Estimates, from a fitted model

For each compound: ML-estimated phonon thermal conductivity [W/(m K)]; ML-estimated melting point [K]
MgSi(NiP)2 | 6.0 1300
Sr0.188Eu0.752V4Sb12.07 | 1.4 1200
LaCd0.1Ag0.9Se2 | 0.67 1500
AsGa4Mg9Sb9 | 2.1 970
I0.81RhW0.05Sb0.95 | 2.1 1200
GeSb3AsTe7 | 0.53 760
AlGa2Sb3 | 20 1000
Mn0.24Pb0.55Bi2.15Te1.2Pt2.8 | 0.9 1000
TiIn3Cu4Si6Ag3 | 1.9 970
SrHgIn (P6_3mc, #186) | 1.4 1000
Ag3Ba3Na10Sb9Sn2 | 0.62 1000
FeSb6Te2 | 1.2 860
ReSeO | 21 1700
ZnAgP | 1.3 1200
Gd0.0564Yb0.8836Ni4Bi12.07 (Im-3, #204) | 0.9 800
CuIn0.1Al0.9Te2 (I-42d, #122) | 4.7 1200